Formula & Theory & Unrelaxed W$_{sep}$ [J/m^2] \\
\hline
Co(10$\bar{1}$0)–1L-SnO interface & ML-r2SCAN+rVV10 & 1.6 \\
monolayer SnS on Ru(0001) & ML-r2SCAN+rVV10 & 2.3 \\
PtTe$_{2}$–1L-WSi$_{2}$N$_{4}$ interface & ML-r2SCAN+rVV10 & 0.3 \\
ZrSiS–1L-ZrS$_{2}$ interface & ML-r2SCAN+rVV10 & 0.3 \\
monolayer ZrNCl on Pt3Sn(111) & ML-r2SCAN+rVV10 & 0.3 \\
Al(110)–1L-α-In$_{2}$Se$_{3}$ (octahedral In down) interface & ML-r2SCAN+rVV10 & 1.7 \\
monolayer phosphorene on NbSe2 & ML-r2SCAN+rVV10 & 0.3 \\
PdTe$_{2}$–1L-MoSSe (Se side down) interface & ML-r2SCAN+rVV10 & 0.3 \\
RhTe$_{2}$–1L-WSSe (Se side down) interface & ML-r2SCAN+rVV10 & 0.3 \\
monolayer h-BN on Sn(101) & ML-r2SCAN+rVV10 & 0.3 \\
HfN(100)–1L-Sb$_{2}$Te$_{3}$ interface & ML-r2SCAN+rVV10 & 1.6 \\
Pt(100)–1L-BiOI interface & ML-r2SCAN+rVV10 & 1.0 \\
TiTe$_{2}$–1L-GeS interface & ML-r2SCAN+rVV10 & 0.3 \\
monolayer MoSi2N4 on Sb(01-12) & ML-r2SCAN+rVV10 & 0.3 \\
monolayer α-In2Se3 (tetrahedral In down) on Sb(01-12) & ML-r2SCAN+rVV10 & 0.3 \\
monolayer Bi2Se3 on Cd(0001) & ML-r2SCAN+rVV10 & 0.5 \\
VSe$_{2}$–1L-SnO interface & ML-r2SCAN+rVV10 & 0.2 \\
Ti$_{3}$C$_{2}$Cl$_{2}$–1L-SnS interface & ML-r2SCAN+rVV10 & 0.3 \\
NiTe$_{2}$–1L-WSSe (Se side down) interface & ML-r2SCAN+rVV10 & 0.3 \\
NbSe$_{2}$–1L-h-BN interface & ML-r2SCAN+rVV10 & 0.3 \\
AuIn$_{2}$(111)–1L-HfSe$_{2}$ interface & ML-r2SCAN+rVV10 & 0.5 \\
Hf(10$\bar{1}$0)–1L-ZrSe$_{2}$ interface & ML-r2SCAN+rVV10 & 2.4 \\
Ir(110)–1L-SnSe$_{2}$ interface & ML-r2SCAN+rVV10 & 4.9 \\
monolayer WSi2N4 on ZrSiS & ML-r2SCAN+rVV10 & 0.3 \\
monolayer MoTe2 on IrO2(110) & ML-r2SCAN+rVV10 & 0.6 \\
VN(100)–1L-ZrNCl interface & ML-r2SCAN+rVV10 & 0.5 \\
monolayer MoSe2 on Ti2CCl2 & ML-r2SCAN+rVV10 & 0.3 \\
Cr(110)–1L-Sb$_{2}$Te$_{3}$ interface & ML-r2SCAN+rVV10 & 3.3 \\
PtTe–1L-MoSi$_{2}$N$_{4}$ interface & ML-r2SCAN+rVV10 & 0.3 \\
Zn(0001)–1L-MoSi$_{2}$N$_{4}$ interface & ML-r2SCAN+rVV10 & 0.4 \\
monolayer MoSi2N4 on Pt(110) & ML-r2SCAN+rVV10 & 0.7 \\
monolayer PtS2 on Ru(11-20) & ML-r2SCAN+rVV10 & 4.7 \\